Machine-learning estimates, not calculations

{"formula": "tetragonal ZnF₂ (101) covered by cubic NaH (100)", "xc": "ML-r2SCAN+rVV10", "work of separation [J/m²]": 0.77}
{"formula": "P63/mmc Tc(0001) on I4/mcm Ta2B(211)", "xc": "ML-r2SCAN+rVV10", "work of separation [J/m²]": 5.47}
{"formula": "cubic TaN (100) covered by tetragonal TiAlN₂ (001) [rock salt (100)]", "xc": "ML-r2SCAN+rVV10", "work of separation [J/m²]": 1.79}
{"formula": "Pnnm FeAs2(010) on Pmn21 Cu3AsS4(110)", "xc": "ML-r2SCAN+rVV10", "work of separation [J/m²]": 0.76}
{"formula": "orthorhombic CoB (110) covered by hexagonal Os (0001)", "xc": "ML-r2SCAN+rVV10", "work of separation [J/m²]": 4.78}
{"formula": "Fd-3m Ti2C(111) on Fd-3m ZnGa2O4(111)", "xc": "ML-r2SCAN+rVV10", "remark": "this method failed a lab check: work of separation", "work of separation [J/m²]": 4}
{"formula": "Im-3m W(110) on Fm-3m DyH2(111)", "xc": "ML-r2SCAN+rVV10", "work of separation [J/m²]": 2.85}
{"formula": "F-43m InAs(110) on R-3m CuCrO2(01-12)", "xc": "ML-r2SCAN+rVV10", "work of separation [J/m²]": 1.02}
{"formula": "hexagonal Nb₄AlC₃ (0001) covered by tetragonal TiAl₃ (001)", "xc": "ML-r2SCAN+rVV10", "work of separation [J/m²]": 4.55}
{"formula": "Ta (110) deposited on WO₃ (010)", "xc": "ML-r2SCAN+rVV10", "remark": "this method failed a lab check: a work of adhesion's change between two substrates", "work of separation [J/m²]": 2.9}
{"formula": "cubic Pd (100) covered by cubic NdCd (100)", "xc": "ML-r2SCAN+rVV10", "work of separation [J/m²]": 4.62}
{"formula": "tetragonal TiAl (110) covered by cubic Cu (111)", "xc": "ML-r2SCAN+rVV10", "work of separation [J/m²]": 3.27}
{"formula": "Pm-3m LaSn3(100) on Pm-3n V3Si(111)", "xc": "ML-r2SCAN+rVV10", "work of separation [J/m²]": 3}
{"formula": "cubic Ac (111) covered by cubic NiMnSb (110)", "xc": "ML-r2SCAN+rVV10", "work of separation [J/m²]": 2.07}
{"formula": "hexagonal WN (0001) covered by rhombohedral SrSn₂As₂ (0001)", "xc": "ML-r2SCAN+rVV10", "work of separation [J/m²]": 1.83}
{"formula": "Pd (001) deposited on Sc₂Si₂O₇ (110)", "xc": "ML-r2SCAN+rVV10", "remark": "this method failed a lab check: a work of adhesion's change between two substrates", "work of separation [J/m²]": 0.98}
{"formula": "cubic NaCl (100) covered by cubic CoSi (100)", "xc": "ML-r2SCAN+rVV10", "remark": "this method failed a lab check: work of separation", "work of separation [J/m²]": 0.38}
{"formula": "hexagonal Zr₅Ge₃ (0001) covered by cubic ScPt (111)", "xc": "ML-r2SCAN+rVV10", "work of separation [J/m²]": 3.74}
{"formula": "I-42m V3S(110) on R-3c LaAlO3(10-14)", "xc": "ML-r2SCAN+rVV10", "remark": "this method failed a lab check: work of separation", "work of separation [J/m²]": 1.79}
{"formula": "rhombohedral NaInSe₂ (101̄4) covered by cubic Cu₃TaSe₄ (100)", "xc": "ML-r2SCAN+rVV10", "work of separation [J/m²]": 0.67}
{"formula": "orthorhombic GdScO₃ (110) covered by rhombohedral PtCoO₂ (0001)", "xc": "ML-r2SCAN+rVV10", "remark": "this method failed a lab check: work of separation", "work of separation [J/m²]": 2.63}
{"formula": "hexagonal YSF (0001) covered by trigonal Ag₂F (101̄0)", "xc": "ML-r2SCAN+rVV10", "remark": "this method failed a lab check: work of separation", "work of separation [J/m²]": 0.78}
{"formula": "orthorhombic PdSi (111) covered by cubic MgAg (100)", "xc": "ML-r2SCAN+rVV10", "work of separation [J/m²]": 2.39}
{"formula": "hexagonal SrPd₅ (112̄1) covered by cubic Nb (110)", "xc": "ML-r2SCAN+rVV10", "work of separation [J/m²]": 3.97}
{"formula": "tetragonal Ti₂N (111) covered by cubic Pt (100)", "xc": "ML-r2SCAN+rVV10", "work of separation [J/m²]": 5.91}
{"formula": "monoclinic SrBiO₃ (011) covered by orthorhombic Pt₂Ge₃ (100)", "xc": "ML-r2SCAN+rVV10", "remark": "this method failed a lab check: work of separation", "work of separation [J/m²]": 1.58}
{"formula": "AgMg (110) deposited on AlF₃ (112̄0)", "xc": "ML-r2SCAN+rVV10", "remark": "this method failed a lab check: a work of adhesion's change between two substrates", "work of separation [J/m²]": 0.46}
{"formula": "tetragonal SrTiN₂ (001) covered by TiSi₂ (010) (Cmcm)", "xc": "ML-r2SCAN+rVV10", "remark": "this method failed a lab check: work of separation", "work of separation [J/m²]": 1.12}
{"formula": "cubic TlBr (100) covered by orthorhombic Bi₂Al₄O₉ (100)", "xc": "ML-r2SCAN+rVV10", "work of separation [J/m²]": 0.65}
{"formula": "hexagonal BaAg₅ (112̄1) covered by rhombohedral LiPb (112̄0)", "xc": "ML-r2SCAN+rVV10", "work of separation [J/m²]": 1.12}
{"formula": "cubic Ta (110) covered by tetragonal Nb₅Se₄ (110)", "xc": "ML-r2SCAN+rVV10", "work of separation [J/m²]": 2.86}
{"formula": "Nb (110) deposited on PbO (001)", "xc": "ML-r2SCAN+rVV10", "remark": "this method failed a lab check: a work of adhesion's change between two substrates", "work of separation [J/m²]": 0.72}